Rough figures, taken from calculations and perturbed at random

| Crystal | Symmetry | Case | Method | Remark | Result |
|---|---|---|---|---|---|
| zinc-blende GaAs | F-43m | B on Ga's site next to a vacancy of As | approximate HSE06 hybrid DFT | the host may rearrange around B_Ga–v_As(-1); B_Ga–v_As can rearrange into a lower defect | transition level above valence band (+1/-1) 1.08 eV |
| β-Si3N4 | - | (Ti_Si + Vac_Si) complex | approximate HSE06 hybrid DFT | the host may rearrange around Ti_Si–v_Si(-1); the host may rearrange around Ti_Si–v_Si(-2); Ti_Si–v_Si can rearrange into a lower defect | transition level above valence band (-1/-2) 1.63 eV |
| Si | - | (B_Si + In_Si) complex | approximate HSE06 hybrid DFT | - | transition level above valence band (-1/-2) 0.5 eV |
| AlN (aluminum nitride) | - | (Sc_Al + Vac_Al) complex | approximate HSE06 hybrid DFT | Sc_Al–v_Al can rearrange into a lower defect | transition level above valence band (+1/0) 1.09 eV |
| monoclinic HfO2 | P21/c | C on O's site next to Sr on Hf's site | approximate HSE06 hybrid DFT | - | transition level above valence band (-2/-3) 4.15 eV |
| zinc-blende InP | F-43m | Si on In's site next to a vacancy of In | approximate HSE06 hybrid DFT | Si_In–v_In can rearrange into a lower defect | transition level above valence band (0/-1) 0.32 eV |
| cubic Y2O3 | Ia-3 | (N_O + H_i) complex | approximate HSE06 hybrid DFT | - | transition level above valence band (+3/0) 1.26 eV |
| monoclinic ZrO2 | P2_1/c | (C_O + Y_Zr) complex | approximate HSE06 hybrid DFT | - | transition level above valence band (+3/+2) 2.63 eV |